Properties predicted by machine learning for real and hypothetical materials (not calculations).

According to ML-r2SCAN with spin–orbit coupling, MoTbO4F (P2_1/c) has a valence-band spin-splitting coefficient α of 0.0000 eV Å.
At the ML-DFT-r2SCAN level, CuTiMg (P4/nmm) shows a Poisson's ratio ν of 0.261.
At the ML-r2SCAN with spin–orbit coupling level, LiAs3PAtIr2 (Pm) shows a spin-orbit-induced spin splitting in the valence band of 56.22 meV.
At the ML-DFT-r2SCAN level, SnLa2HfC (P4/mmm) shows an average interband ε₂ between 800 and 2500 nm of 20.2.
At the ML-DFT-r2SCAN level, Au21CrV12Mn2 (P4/mmm) shows an interband ε2 at 0.75 eV of 43.2.
At the ML-DFT-r2SCAN level, ZnTlLiS2 (C2/m) shows a density of states effective mass for electrons of 0.72 mₑ.
At the ML-r2SCAN+rVV10 with HSE06 band edges level, an Al(100) (Fm-3m)/CuAlS2(101) (I-42d) stack (remark: this method failed a lab check) shows a hole barrier height of 1.50 eV.
At the ML-DFT-r2SCAN level, AgNi2FeN (P4/mmm) shows a R(633 nm) of 46.0 %.
According to ML-DFT-r2SCAN, ordered RhGe1.5Si0.5 (P4mm) has a Young's modulus (Y) of 111 GPa.
According to ML-DFT-r2SCAN, HfAu2P2 (P-3m1) has an interband ε2 at 1.5 eV of 18.5.
According to ML-DFT-r2SCAN, Pt7Ni7Co10 (P2) has a resistivity scaling figure of merit ρλ for the best axis of 10.3 ×10⁻¹⁶ Ω m².
According to ML-DFT-r2SCAN, Ag3BiS4 (I-42m) has a shear wave velocity of 1.28 km/s.